Estimated by a model fitted to DFT

At the ML-HSE06 level, a zinc–vacancy defect pair (ZnSi–VC) in 3C-SiC [F-43m] shows a pairing energy (positive means attraction) for neutral pair from neutral constituents of 5.27 eV.

At the ML-predicted HSE06 level, Mo on Hf's site next to interstitial vanadium (V, which isn't a vacancy) in monoclinic HfO2 [P21/c] (remark: shallow levels aren't counted) shows a (-/2-) charge transition level above the VBM of 5.07 eV.

According to estimated HSE06, Sn(i) migration in tetragonal ZrO2 (net charge +4) has a migration barrier of 2.68 eV.

At the ML-HSE06 level, Sc on La's site next to a vacancy of La in hexagonal La2O3 [P-3m1] (remark: shallow levels aren't counted) shows a (-/3-) charge transition level above the VBM of 1.72 eV.

At the estimated HSE06 level, a niobium–potassium defect pair (Nb(Ga)–K(i)) in cubic GaAs (remark: shallow levels aren't counted) shows a (3+/2+) charge transition level above the VBM of 0.11 eV.

At the estimated HSE06 level, a carbon–chlorine defect pair (CZn–ClO) in wurtzite ZnO shows a pairing energy (positive means attraction) for neutral pair from neutral constituents of 1 eV.

According to estimated r2SCAN, As(i) migration in corundum Al2O3 (singly positive) has a migration barrier of 2.15 eV.